Learned estimates of DFT results (not simulated directly).

Task: estimate the ML-r2SCAN meta-GGA result for orthorhombic Ca6TmAg5 (Cmmm).
Answer: unscreened free-carrier plasma energy ħω_p 3.70 eV

Q: What does ML-r2SCAN meta-GGA give for tetragonal Fe14GaSn (P4/mmm)?
A: The unscreened free-carrier plasma energy ħω_p is 4.86 eV.

Q: What does ML-r2SCAN meta-GGA give for monoclinic Cu6ZnSn (P2_1/m)?
A: The unscreened free-carrier plasma energy ħω_p is 7.50 eV.

Task: estimate the ML-r2SCAN meta-GGA result for Ca3La16Al6Sn4Ir8 (C2/m).
Answer: unscreened free-carrier plasma energy ħω_p 1.66 eV

Task: estimate the ML-r2SCAN meta-GGA result for monoclinic Sc3Cu2Ge4 (C2/m).
Answer: unscreened free-carrier plasma energy ħω_p 3.24 eV

Q: What does ML-r²SCAN+rVV10 give for monoclinic Ca6CuN (C2/m)?
A: The unscreened free-carrier plasma energy ħω_p is 2.97 eV.

Q: What does ML-r2SCAN meta-GGA give for trigonal Ca2Pd3Ga4Mg (P-3m1)?
A: The unscreened free-carrier plasma energy ħω_p is 5.51 eV.

Q: What does ML-r2SCAN meta-GGA give for tetragonal Y4Sn6Pd (P4mm)?
A: The unscreened free-carrier plasma energy ħω_p is 3.69 eV.

Task: estimate the ML-r2SCAN meta-GGA result for tetragonal Ta2VRh9 (P4/mmm).
Answer: unscreened free-carrier plasma energy ħω_p 5.30 eV

Q: What does ML-r2SCAN meta-GGA give for Sr2Rh5SnSi2 (P4/mbm)?
A: The unscreened free-carrier plasma energy ħω_p is 2.98 eV.

Q: What does ML-r2SCAN meta-GGA give for orthorhombic ScCoSn2 (Cmcm)?
A: The unscreened free-carrier plasma energy ħω_p is 3.04 eV.

Task: estimate the ML-r2SCAN meta-GGA result for Sr2Pd4GeSb3 (P-4m2).
Answer: unscreened free-carrier plasma energy ħω_p 4.56 eV

Task: estimate the ML-r2SCAN meta-GGA result for ScMn3Ni8IrRh3 (Cm).
Answer: unscreened free-carrier plasma energy ħω_p 3.07 eV

Task: estimate the ML-r2SCAN meta-GGA result for Ag8Al2Sn (C2/m).
Answer: unscreened free-carrier plasma energy ħω_p 6.88 eV

Task: estimate the ML-r2SCAN meta-GGA result for PdRhZnAl (I-43m).
Answer: unscreened free-carrier plasma energy ħω_p 5.98 eV

Q: What does ML-r2SCAN meta-GGA give for monoclinic CaZr3Ge (Cm)?
A: The unscreened free-carrier plasma energy ħω_p is 1.92 eV.

Q: What does ML-r2SCAN meta-GGA give for rhombohedral Cu7Au3Hf4 (R-3m)?
A: The unscreened free-carrier plasma energy ħω_p is 3.35 eV.

Task: estimate the ML-r2SCAN meta-GGA result for orthorhombic Mg3Ho2Mo3 (Immm).
Answer: unscreened free-carrier plasma energy ħω_p 3.20 eV

Q: What does ML-r2SCAN meta-GGA give for tetragonal YAgGe3 (I4mm)?
A: The unscreened free-carrier plasma energy ħω_p is 4.96 eV.

Q: What does ML-r2SCAN meta-GGA give for orthorhombic Ba2Au2Sb (Fdd2)?
A: The unscreened free-carrier plasma energy ħω_p is 1.89 eV.

Q: What does ML-r2SCAN meta-GGA give for tetragonal Rh14MoSn (P4/mmm)?
A: The unscreened free-carrier plasma energy ħω_p is 4.82 eV.

Task: estimate the ML-r2SCAN meta-GGA result for orthorhombic Ca2La3Mg4Ga6Au3 (Cmmm).
Answer: unscreened free-carrier plasma energy ħω_p 3.21 eV

Q: What does ML-r2SCAN meta-GGA give for orthorhombic Mg6AgSbPd10Au4 (Fmm2)?
A: The unscreened free-carrier plasma energy ħω_p is 4.86 eV.

Q: What does ML-r2SCAN meta-GGA give for tetragonal PdCu3Zn4 (I4/mmm)?
A: The unscreened free-carrier plasma energy ħω_p is 8.29 eV.